Estimates for ideal, clean interfaces

Task: estimate the ML-predicted r2SCAN+rVV10 result for Co₂Si (101) (Pnma)/MnAl (001) (P4/mmm).
Answer: ideal work of separation (W_sep) 4.38 J/m²

Q: What does ML-predicted r2SCAN+rVV10 give for the PtCoO₂ (112̄0) (delafossite structure)/Al (111) interface (remark: this method has passed no lab check, and failed one on pairs that react)?
A: The separation work is 3.31 J/m².

Task: estimate the ML-predicted r2SCAN+rVV10 result for PrPt₂ (110) (Fd3̄m)/Cu₂CdGeSe₄ (001) (I4̄2m) (remark: this method failed a lab check: work of separation).
Answer: ideal work of separation (W_sep) 1.89 J/m²

Task: estimate the ML-predicted r2SCAN+rVV10 result for P63/mmc Ta2GaC(0001) on R-3 MgPSe3(0001) (remark: this method failed a lab check: work of separation).
Answer: ideal work of separation (W_sep) 3.61 J/m²

Task: estimate the ML-predicted r2SCAN+rVV10 result for MoN (112̄0) (P6₃mc)/WN (101̄2) (P6̄m2).
Answer: ideal work of separation (W_sep) 4.01 J/m²

Task: estimate the ML-predicted r2SCAN+rVV10 result for Pm-3m LaZn(110) on P6/mmm ThIr5(0001).
Answer: ideal work of separation (W_sep) 4.43 J/m²

Q: What does ML-predicted r2SCAN+rVV10 give for ErSb (100) (Fm3̄m)/TbNiSb (110) (F4̄3m) (remark: this method failed a lab check: work of separation)?
A: The ideal work of separation (W_sep) is 1.53 J/m².

Task: estimate the ML-predicted r2SCAN+rVV10 result for Fm-3m ScSe(100) on Pnma CaZrO3(100) (remark: this method failed a lab check: work of separation).
Answer: ideal work of separation (W_sep) 1.01 J/m²

Task: estimate the ML-predicted r2SCAN+rVV10 result for NiB (111) (Cmcm)/W₂C (111) (Pbcn).
Answer: ideal work of separation (W_sep) 4.11 J/m²

Task: estimate the ML-predicted r2SCAN+rVV10 result for Pm-3m LaSn3(110) on P63/mmc Cr2AlC(0001).
Answer: ideal work of separation (W_sep) 3.16 J/m²

Q: What does ML-predicted r2SCAN+rVV10 give for MoSi₂ (001) (I4/mmm)/TaTe₂ (201̄) (C2/m)?
A: The ideal work of separation (W_sep) is 0.87 J/m².

Q: What does ML-predicted r2SCAN+rVV10 give for R32 Ni3Se2(10-11) on P63/mmc MnBi(10-10)?
A: The ideal work of separation (W_sep) is 0.86 J/m².

Task: estimate the ML-predicted r2SCAN+rVV10 result for TbHg (111) (Pm3̄m)/ZnTiO₃ (0001) (R3̄) (remark: this method failed a lab check: work of separation).
Answer: ideal work of separation (W_sep) 2.81 J/m²

Task: estimate the ML-predicted r2SCAN+rVV10 result for YB₂ (112̄0) (P6/mmm)/Ni₃S₂ (101̄1) (R32).
Answer: ideal work of separation (W_sep) 2.36 J/m²

Q: What does ML-predicted r2SCAN+rVV10 give for the Si-terminated Ti₃SiC₂ (0001) (312 MAX structure)/Os (0001) interface (remark: this method has passed no lab check, and failed one on pairs that react)?
A: The separation work is 4.63 J/m².

Task: estimate the ML-predicted r2SCAN+rVV10 result for Hf₂N₂S (0001) (P3̄m1)/Cs₂HgO₂ (110) (I4/mmm).
Answer: ideal work of separation (W_sep) 0.96 J/m²